Estimates for ideal, clean interfaces

ML-predicted r²SCAN+rVV10 predicts that Au (001) bonded to polar orthorhombic hafnia-structured HfO₂ (210) (remark: this method failed a lab check: a work of adhesion's change between two substrates) has a W_sep of 1 J/m2.

ML-predicted r²SCAN+rVV10 gives a Dy (101̄1) (P6₃/mmc)/HfO₂ (101) (P4₂/nmc) junction (remark: this method failed a lab check: work of separation) a W_sep of 2.2 J/m2.

ML-predicted r²SCAN+rVV10 predicts that Li (110) bonded to YAlO₃ (010) (remark: this method failed a lab check: a work of adhesion's change between two substrates) has a W_sep of 3 J/m2.

ML-predicted r²SCAN+rVV10 gives a TaN (100) (Fm3̄m)/CoGa₃ (001) (P4₂/mnm) junction a W_sep of 2.5 J/m2.

ML-predicted r²SCAN+rVV10 predicts that Im-3m Ta(110) on Pm-3m CsCl(110) (remark: this method failed a lab check: work of separation) has a W_sep of 0.5 J/m2.

ML-predicted r²SCAN+rVV10 gives a Ti₂AlC (0001) (P6₃/mmc)/W (100) (Im3̄m) junction a W_sep of 4.8 J/m2.

ML-predicted r²SCAN+rVV10 predicts that a MnO₂ (110) (P4₂/mnm)/KAuO₂ (010) (Pmmm) junction has a W_sep of 0.6 J/m2.

ML-predicted r²SCAN+rVV10 predicts that a Mn₅Ge₃ (101̄0) (P6₃/mcm)/InTe (110) (Fm3̄m) junction has a W_sep of 1.3 J/m2.

ML-predicted r²SCAN+rVV10 gives a HfH₂ (101) (I4/mmm)/NiSi (111) (Pnma) junction a W_sep of 3.1 J/m2.

ML-predicted r²SCAN+rVV10 gives an AgCd₂GaS₄ (010) (Pmn2₁)/PrNbO₄ (221̄) (C2/c) junction a W_sep of 0.9 J/m2.

ML-predicted r²SCAN+rVV10 gives I41md NbAs(001) on P42/mnm MgH2(100) (remark: this method failed a lab check: work of separation) a W_sep of 2.4 J/m2.

ML-predicted r²SCAN+rVV10 predicts that Pna21 ZnGeN2(010) on P21/c LaTaO4(001) has a W_sep of 1 J/m2.

ML-predicted r²SCAN+rVV10 gives a Sn (100) (I4₁/amd)/CdCl₂ (0001) (R3̄m) junction (remark: this method failed a lab check: work of separation) a W_sep of 0.3 J/m2.

ML-predicted r²SCAN+rVV10 predicts that Mo (110) bonded to Al₂SiO₅ (101) (remark: this method failed a lab check: a work of adhesion's change between two substrates) has a W_sep of 1.4 J/m2.

ML-predicted r²SCAN+rVV10 gives a Ta₂N (112̄1̄) (P3̄1m)/Te (101̄0) (P3₁21) junction (remark: this method failed a lab check: work of separation) a W_sep of 2.6 J/m2.

ML-predicted r²SCAN+rVV10 predicts that Pm-3m AuZn(100) on Pnma Ir3Si4(100) has a W_sep of 2.8 J/m2.

ML-predicted r²SCAN+rVV10 gives I4/mmm Pt2Si(112) on Fm-3m SnF3(111) (remark: this method failed a lab check: work of separation) a W_sep of 0.7 J/m2.

ML-predicted r²SCAN+rVV10 gives a Ti₃AlC₂ (0001) (P6₃/mmc)/Sr₂NBr (101̄4) (R3̄m) junction (remark: this method failed a lab check: work of separation) a W_sep of 0.9 J/m2.

ML-predicted r²SCAN+rVV10 gives P6/mmm NbB2(11-20) on P21/c MoO2(010) a W_sep of 2.3 J/m2.

ML-predicted r²SCAN+rVV10 gives Fm-3m Cu(100) on I-42m V3S(100) a W_sep of 3 J/m2.

ML-predicted r²SCAN+rVV10 predicts that Pd (111) bonded to TaSi₂ (101̄1) (remark: this method has passed no lab check, and failed one on pairs that react) has a W_sep of 4.3 J/m2.

ML-predicted r²SCAN+rVV10 predicts that I4/mmm NbPd3(001) on P21/c TaON(111) (remark: this method failed a lab check: work of separation) has a W_sep of 2.8 J/m2.

ML-predicted r²SCAN+rVV10 gives a HfSi₂ (010) (Cmcm)/BN (111)A (F4̄3m) junction (remark: this method failed a lab check: work of separation) a W_sep of 3.1 J/m2.

ML-predicted r²SCAN+rVV10 gives a Ti₂InN (0001) (P6₃/mmc)/Co (101̄0) (P6₃/mmc) junction a W_sep of 5 J/m2.